Estimates, from a fitted model

For each compound: ML-estimated band gap [eV]; ML-estimated maximum zone-centre phonon frequency [cm⁻¹]; ML-estimated volume per atom [Å³ per atom]; ML-estimated modulus of elasticity [GPa]
Co3Sb4Zr3, 0.28 275 18.5 200
LuBr3O9, 5.1 885 15.2 48
Sb2Tl0.02Te2.98, 0.27 163 32 46
Mn2Ge0.6Si0.4O4, 4.2 895 11.7 130
Cd0.61Zn0.39O, 2.9 494 12.5 110
Bi1.94Sc0.06Fe4O9 [Pbam], 2.0 822 13.3 110
Ga2Se0.91Te2.09, 1.3 264 29 49
NaAg0.8K0.2O, 2.3 579 18.0 44
Zn0.69Mn0.31Cr2Se4, 1.2 304 21 80
Sr1.63La0.37FeNbO6, 2.1 792 12.8 180
SrZn1.92Hg0.08Sb2, 0.20 179 27 46
Cd0.99Hg0.01Te [P63mc, No. 186], 1.4 153 33 37
SnBeP2, 1.6 592 19.7 130
CsSn0.08Ge0.92Br3, 2.4 202 36 20
ScCuS1.6O0.4 [P3m1, No. 156], 2.0 479 16.4 110
Ge0.4Sn0.6S, 1.3 317 23 48
LaCa2O6P [P21/c, No. 14], 6.3 972 13.3 140
Fe2S3, 0.8 409 15.9 100
BSCl, 4.2 1083 23 15
Al1.7Ga0.3O3, 8.0 812 8.8 370
Co2.78In0.22O4, 1.4 666 9.4 200
LiDy0.18B2.82O5 [Pna21, No. 33], 7.1 1564 9.5 110
Sr2RhBr0.2Nb0.8O6, 1.8 802 12.7 160
SnMgNa2Se4, 2.3 282 25 34